At the ML-PBEsol level, cubic ZnFeO3 (Pm-3m, No. 221) shows an electron-phonon resistivity at 300 K of 47 μΩ cm.
At the ML-r2SCAN level, V_Ga^{×} in full-Heusler LiRhGa2 (Ga-rich) shows a formation energy of 0.7 eV.
According to ML-r2SCAN, tetragonal TaRh2Zn (I4/mmm, No. 139) has a bulk elastic modulus of 240 GPa.
At the ML-HSE06 level, melt-quenched amorphous Si0.62Mg0.35Ti0.03O0.825N0.55 (remark: a learned potential made the glass) shows a predicted band gap including tail states of 3.6 eV.
According to ML-HSE06+SOC, In0.0625Al0.4375Ga0.5N/In0.0625Al0.5625Ga0.375N, coherently strained to (10−10)-oriented In0.1875Ga0.8125N (remark: this method failed a lab check) has a CBO (In0.0625Al0.5625Ga0.375N − In0.0625Al0.4375Ga0.5N) of 0.1 eV.
At the ML model of a dielectric-dependent hybrid+SOC level, SrZr0.5Sn0.5O3/K0.5Ag0.5TaO3, coherently strained to (001)-oriented SrZr0.5Sn0.5O3 (remark: this method failed a lab check) shows a CBO (K0.5Ag0.5TaO3 − SrZr0.5Sn0.5O3) of -2.4 eV.
At the ML-r2SCAN and r2SCAN+rVV10 level, trigonal bismuth selenide iodide (P3m1, No. 156) shows an electronic part of the relative permittivity (εel) of 9.
According to ML-r2SCAN, a dilute Ag dopant in fcc platinum has a solution enthalpy referenced to the pure solute element of 0.1 eV.